Q: What does ML-r2SCAN+U+rVV10 give for orthorhombic NaTlCo₂Br₈ (space group Pbam, No. 55)?
A: The distance to the next conduction band of its spin is 0.01 eV.

Task: estimate the ML-r²SCAN result for ZrRh2Si (space group Cmcm).
Answer: interband ε2 (0.5 eV) 39.7

Task: estimate the ML-r²SCAN result for tetragonal Sr₅Sc₂Pd₆Au₉ (space group P4/mmm, No. 123).
Answer: resistivity times mean free path along best axis 17.2 ×10⁻¹⁶ Ω m²

Task: estimate the ML-r²SCAN result for orthorhombic Mo₂WO₉ (space group P2₁2₁2₁, No. 19) (300 K).
Answer: lattice thermal conductivity in 100 nm grains 2.61 W/(m K)